Sc4Al3Ge in Pmm2; ML-r²SCAN; absorption cross section per unit volume of a small sphere in water from 400 to 700 nm: 20 μm²/μm³
K3Li2InBr6 in C2/m; ML-r²SCAN+rVV10; ΔE to next CB: 0.6 eV
HfTaGa₈ in Cmmm, orthorhombic; ML-r²SCAN; mean atomic volume: 17 Å³ per atom
NpNi2Ge2 in I4/mmm; ML-r²SCAN; atomization energy per atom: 4.9 eV atom⁻¹
Hf₂ZrLa₃ in P4/mmm, tetragonal; ML-r²SCAN; reflectivity for light of wavelength 650 nm: 63 %
Al₃₁SbN₃₂ in P-43m, cubic; ML-r²SCAN; n-type DOS effective mass: 1.2 m_0
W₂C in Pbcn, orthorhombic; ML-r²SCAN; universal anisotropy factor AU: 0.17
Ca₃Mg₅Al₁₁ in C2/c, monoclinic; ML-r²SCAN; elastic tensor component C66: 34 GPa